Estimates, from a fitted model

ML-estimated band gap E_g [eV]
Ca3Se4Sn = 1.79
Ga0.3In1.7Se3 = 1.92
Nd2SCl4 = 4.29
Al0.2Ga0.8I3 (P2_1/c) = 2.97
K7SiBiMo3S16 = 1.92
NaSe2Sm = 2.85
Cs2Cd2O3 = 2.50
K3MoClO4 = 4.65
RhSbS4 = 1.23
PrMg3P3 = 1.11
NaSiSe4 = 2.24
KCo2I3O13 (Ima2) = 2.19
BiOBr0.17I0.83 = 1.70
As0.97P0.03 = 0.69
Cu0.01Ag0.99GaS2 = 2.65
Na2S0.92Se0.08 = 2.39